Surrogate-model predictions

Formula & Method & Ideal work of separation (W$_{sep}$) [J m-2] \\
\hline
MgTa$_2$O$_6$ (100) on a SnTe (100) substrate & estimated r2SCAN+rVV10 & 0.6 \\
Ti (0001) on a TbHg (110) substrate & estimated r2SCAN+rVV10 & 3.1 \\